# Predictions of a model fitted to DFT for possibly hypothetical materials

NbLuRa2O6 (P21/c, No. 14) (calculated at 300 K) was studied in ML-DFT-r2SCAN, where its percentage of lattice thermal conductivity from wave-like tunnelling equals 16.
Within ML-r2SCAN+rVV10, MgIn2GeSb4 (I-42m) (at 300 K) is found to have a percentage of lattice thermal conductivity from wave-like tunnelling of 1.
Ca2BNbO6 (P21/c, No. 14) (calculated at 300 K) was studied in ML-DFT-r2SCAN, where its percentage of lattice thermal conductivity from wave-like tunnelling equals 15.
FeSO3F (P21/c, No. 14) (calculated at 300 K) was studied in ML-r2SCAN+U, where its percentage of lattice thermal conductivity from wave-like tunnelling equals 13.
Within ML-DFT-r2SCAN, Al3LiTl2F12 (R-3m, No. 166) (calculated at 300 K) is found to have a percentage of lattice thermal conductivity from wave-like tunnelling of 28.
Within ML-DFT-r2SCAN, ZnAs2O4 (P2/m, No. 10) (calculated at 300 K) is found to have a percentage of lattice thermal conductivity from wave-like tunnelling of 10.
Within ML-DFT-r2SCAN, SnSrSiO5 (C2/c, No. 15) (calculated at 300 K) is found to have a percentage of lattice thermal conductivity from wave-like tunnelling of 14.
Within ML-r2SCAN+rVV10, VKCsS3 (C2/m, No. 12) (calculated at 300 K) is found to have a percentage of lattice thermal conductivity from wave-like tunnelling of 14.